1L-HfSe₂ on a palladium(110) electrode; ML-r2SCAN+rVV10; rigid work of separation: 1.4 J m⁻²
a-B₀.₉Al₀.₁O₁.₅/gallium phosphide heterojunction; ML-r2SCAN with hybrid band edges (remark: a learned potential made the glass; this method failed a lab check); conduction band offset Ec(insulator) − Ec(semiconductor): 3.8 eV
nickel carbonate (NiCO₃) (space group Pmmn, no. 59); ML-r2SCAN meta-GGA; ε∞: 3.6
lithium fluoride (100) [Fm3̄m]/magnesium selenide (100) [Fm3̄m] interface; ML-r2SCAN+rVV10 (remark: this method failed a lab check); ideal work of separation (W_sep): 0.3 J m⁻²